| formula | functional | remark | result |
|---|---|---|---|
| two-layer SnTe2 | ML-r2SCAN+rVV10 | this method failed a lab check | interfacial work of separation 0.32 J/m2 |
| Sr0.5Pb0.5SnO3/Sr0.5Ca0.5ZrO3 heterojunction on Sr0.5Pb0.5Sn0.25Ti0.75O3(001) | an ML model of a dielectric-dependent hybrid with spin–orbit coupling | this method failed a lab check | valence-band offset (Sr0.5Pb0.5SnO3 minus Sr0.5Ca0.5ZrO3) 1.0 eV |